Calculated results with some random noise added

bixbyite In2O3 in Ia-3, no. 206, Ga replacing In next to the F interstitial; approximate DFT-HSE06 (remark: Ga_In–F_i can rearrange into a lower defect); (0/-1) level relative to the valence band maximum 0.92 eV
wurtzite AlN, Sc replacing Al next to Si replacing Al; approximate DFT-HSE06; (0/-1) level relative to the valence band maximum 5.32 eV
4H-SiC, Ga replacing Si next to a Si antisite on the C site; approximate DFT-HSE06 (remark: Ga_Si–Si_C(+5) can rearrange into a lower defect; Ga_Si–Si_C(+5) may not be converged; Ga_Si–Si_C(+1) can rearrange into a lower defect; Ga_Si–Si_C can rearrange into a lower defect); (+5/+1) level relative to the valence band maximum -0.19 eV
zinc-blende GaAs, N replacing As next to Sn replacing Ga; approximate DFT-HSE06; (+1/0) level relative to the valence band maximum 1.04 eV
alpha-Al2O3 in R-3c, C on O's site next to Ge on Al's site; approximate DFT-HSE06; (+1/0) level relative to the valence band maximum 2.7 eV
diamond-cubic Ge in Fd-3m, P on Ge's site next to a vacancy of Ge; approximate DFT-HSE06; (-2/-3) level relative to the valence band maximum 0.85 eV
zinc-blende InP in F-43m, O on P's site next to Sn on In's site; approximate DFT-HSE06; (+2/0) level relative to the valence band maximum 0.12 eV
baddeleyite-type HfO2, Ca replacing Hf next to Zr replacing Hf; approximate DFT-HSE06 (remark: the host may rearrange around Ca_Hf–Zr_Hf(0)); (0/-2) level relative to the valence band maximum 1.35 eV
C in Fd-3m, no. 227, substitutional Sn next to substitutional Sn; approximate DFT-HSE06 (remark: Sn_C–Sn_C(+1) may not be converged; Sn_C–Sn_C(0) may not be converged); (+1/0) level relative to the valence band maximum 2.13 eV
α-quartz GeO2, Hf replacing Ge next to a Ge vacancy; approximate DFT-HSE06; (0/-1) level relative to the valence band maximum 3.03 eV
wurtzite GaN in P6_3mc, no. 186, Mn replacing Ga next to Zn replacing Ga; approximate DFT-HSE06; (+1/0) level relative to the valence band maximum 1.43 eV
h-BN, O replacing N next to O replacing N; approximate DFT-HSE06; (+2/+1) level relative to the valence band maximum 3.31 eV
β-Si3N4 in P63/m, Mg on Si's site next to P on Si's site; approximate DFT-HSE06; (0/-1) level relative to the valence band maximum 1.37 eV
C-type Y2O3, Ca replacing Y next to the H interstitial; approximate DFT-HSE06; (+1/0) level relative to the valence band maximum 0.29 eV
HfZrO4 in Pc, C on O's site next to La on Zr's site, an ordered alloy; approximate DFT-HSE06; (0/-1) level relative to the valence band maximum 3.23 eV
anatase TiO2 in I41/amd, F on O's site next to Y on Ti's site; approximate DFT-HSE06; (+1/0) level relative to the valence band maximum 0.98 eV